Output of a DFT surrogate for possibly hypothetical materials

[ML-DFT (r2SCAN)] rhombohedral Ta₂Sr₇O₁₂ [R32, no. 155]: average electron effective mass = 0.95 m_e